Surrogate-model predictions for real and hypothetical materials (not simulated directly)

[ML-r²SCAN+rVV10] Ge10As27Te36S27 glass (remark: a learned potential made the glass): ΔE_form = 0.0 eV/atom
[ML-r²SCAN+rVV10] Gd3 Te4 (C2/m): G-modulus = 25 GPa